Estimates, from a fitted model

Each compound, then its ML-estimated relative permittivity
CaBaSi₂O₆: 9.8
CoTbS₃ (Pnma, No. 62): 18.4
KSiSN: 8.3
TiHoNbO₆: 25.6
Zn₂Ti₂Na₂O₇: 14.0
Ba₂Sr₃As₄O₁₅ (P3̄m1, No. 164): 12.6
Bi₃LaSr₄O₁₀: 26.6
KYbGe₂O₆: 9.7